Machine-learning estimates

Calculations on C₂₂H₁₈Cl₄O₄ in #12 with ML-r2SCAN yield an average electron effective mass of 6 m_0.
With ML-r2SCAN+U, we obtain for NiAl₂O₄ (nickel aluminate) in #62 an average electron effective mass of 10 m_0.
Calculations on Cs₂NiTe₃ in #63 with ML-r2SCAN+rVV10 yield an average electron effective mass of 0.7 m_0.
With ML-r2SCAN+rVV10, we obtain for BaHf(AlO₃)₂ in #148 an average electron effective mass of 0.8 m_0.
Calculations on Ba₂BiPaO₆ in #225 with ML-r2SCAN yield an average electron effective mass of 9 m_0.
Calculations on RbMoH₂Cl₈ in #2 with ML-r2SCAN+U yield an average electron effective mass of 4 m_0.
With ML-r2SCAN, we obtain for KNaThO₃ in #11 an average electron effective mass of 0.6 m_0.
Calculations on Sr₄PtAs₂ in #122 with ML-r2SCAN+rVV10 yield an average electron effective mass of 1.0 m_0.
With ML-r2SCAN, we obtain for PbZnBSe₂O₉ in #11 an average electron effective mass of 5 m_0.
Calculations on RaTe (radium telluride) in #225 with ML-r2SCAN+rVV10 yield an average electron effective mass of 0.4 m_0.
With ML-r2SCAN+rVV10, we obtain for Mg5Zr3SnAs6Se22 in P-1 an average electron effective mass of 0.9 m_0.
Calculations on TlLa₅S₈ in #82 with ML-r2SCAN yield an average electron effective mass of 1.0 m_0.
With ML-r2SCAN+U, we obtain for MgCoAs₂O₇ in #5 an average electron effective mass of 0.4 m_0.
With ML-r2SCAN+U, we obtain for PaCrCu₈Ni₂Ge₂O₁₈ in #8 an average electron effective mass of 6 m_0.
With ML-r2SCAN+U+rVV10, we obtain for CsKFe₂Br₈ in #12 an average electron effective mass of 31 m_0.
Calculations on BaMgZnSb₂ in #156 with ML-r2SCAN+rVV10 yield an average electron effective mass of 0.25 m_0.
With ML-r2SCAN, we obtain for Ag₂BiScS₄ in #10 an average electron effective mass of 0.4 m_0.
With ML-r2SCAN+U, we obtain for Ac₅Co₂Re₅Ni₃O₃₀ in #1 an average electron effective mass of 5 m_0.
With ML-r2SCAN+rVV10, we obtain for C₁₂H₁₀O₂ in #2 an average electron effective mass of 4 m_0.
Calculations on Cs₂ZnIn₂SnIN₇ in #1 with ML-r2SCAN+rVV10 yield an average electron effective mass of 0.4 m_0.
With ML-r2SCAN, we obtain for MgAgAs in #62 an average electron effective mass of 0.15 m_0.
Calculations on CaZrS3 in R-3 with ML-r2SCAN+rVV10 yield an average electron effective mass of 1.6 m_0.
With ML-r2SCAN, we obtain for Ac2La6Gd2S3O23 in P-1 an average electron effective mass of 15 m_0.
Calculations on FrRbPa₂Te₆ in #225 with ML-r2SCAN+rVV10 yield an average electron effective mass of 4 m_0.
With ML-r2SCAN+rVV10, we obtain for LaCeGeBr2 in P3m1 an average electron effective mass of 0.5 m_0.
With ML-r2SCAN+rVV10, we obtain for Cs₂SiIn₃ in #12 an average electron effective mass of 0.5 m_0.
With ML-r2SCAN, we obtain for CaGe(AsO₄)₂ in #12 an average electron effective mass of 0.5 m_0.
With ML-r2SCAN+U, we obtain for Cu₂MnTiO₆ in #9 an average electron effective mass of 3 m_0.
Calculations on RbAg3Br4 in Cmmm with ML-r2SCAN+rVV10 yield an average electron effective mass of 0.3 m_0.
With ML-HSE06 with spin-orbit coupling where it matters, over all directions, we obtain for Lu₃Sc₃Al₂O₁₂ in #36 an average electron effective mass of 1.8 m_0.
Calculations on Cs₃Mn₂SnCl₉ in #36 with ML-r2SCAN+U+rVV10 yield an average electron effective mass of 2.0 m_0.
Calculations on Cs₃BiS₃ in #198 with ML-r2SCAN+rVV10 yield an average electron effective mass of 4 m_0.